Estimated by a model fitted to DFT

Crystal  Method  Remark  Result
PdAs2(111) (Pa-3) deposited on Ta(110) (Im-3m)  ML-estimated r²SCAN+rVV10  -  work of separation (WoS) 3.7 J m⁻²
CrB(111) (Cmcm) deposited on Na2O(111) (Fm-3m)  ML-estimated r²SCAN+rVV10  this method failed a lab check: work of separation  work of separation (WoS) 0.6 J m⁻²
Cs(110) (Im-3m) deposited on LaYO3(001) (Pnma)  ML-estimated r²SCAN+rVV10  this method failed a lab check: work of separation  work of separation (WoS) 0.3 J m⁻²
Pt2Si(101) (I4/mmm) deposited on ZrMo2(110) (Fd-3m)  ML-estimated r²SCAN+rVV10  -  work of separation (WoS) 4.2 J m⁻²
HfRu(110) (Pm-3m) deposited on ScPtSb(110) (F-43m)  ML-estimated r²SCAN+rVV10  this method failed a lab check: work of separation  work of separation (WoS) 3.5 J m⁻²
NbSe2(0001) (P63/mmc) deposited on MoTe2(0001) (P63/mmc)  ML-estimated r²SCAN+rVV10  this method failed a lab check: work of separation  work of separation (WoS) 0.4 J m⁻²
Ni(001) on LiAlO2(100) (γ-LiAlO2 structure)  ML-estimated r²SCAN+rVV10  this method failed a lab check: a work of adhesion's change between two substrates  interfacial cleavage energy 1 J m⁻²
Ti5Si4(001) (P41212) deposited on V3Ge(100) (Pm-3n)  ML-estimated r²SCAN+rVV10  -  work of separation (WoS) 4.6 J m⁻²
KNbO3(100) (Amm2) deposited on AlP(110) (F-43m)  ML-estimated r²SCAN+rVV10  -  work of separation (WoS) 0.4 J m⁻²
CaWO4(112) (I41/a) deposited on GaSe(0001) (P-6m2)  ML-estimated r²SCAN+rVV10  -  work of separation (WoS) 0.3 J m⁻²
TmIn3(100) (Pm-3m) deposited on Mo2GaC(0001) (P63/mmc)  ML-estimated r²SCAN+rVV10  -  work of separation (WoS) 3.5 J m⁻²
Rh(100) (Fm-3m) deposited on Zn2SnO4(001) (Imma) [spinel (100)]  ML-estimated r²SCAN+rVV10  this method failed a lab check: work of separation  work of separation (WoS) 2.2 J m⁻²
Cr(110) (Im-3m) deposited on Sr2SnS4(010) (Ama2)  ML-estimated r²SCAN+rVV10  this method failed a lab check: work of separation  work of separation (WoS) 1.8 J m⁻²
WSi2(001) (I4/mmm) deposited on YB2(11-20) (P6/mmm)  ML-estimated r²SCAN+rVV10  -  work of separation (WoS) 3.1 J m⁻²
MgCu2(111) (Fd-3m) deposited on Sb2Te3(0001) (R-3m)  ML-estimated r²SCAN+rVV10  this method failed a lab check: work of separation  work of separation (WoS) 1.1 J m⁻²
Co2Si(101) (Pnma) deposited on VIr3(110) (Pm-3m)  ML-estimated r²SCAN+rVV10  -  work of separation (WoS) 5.4 J m⁻²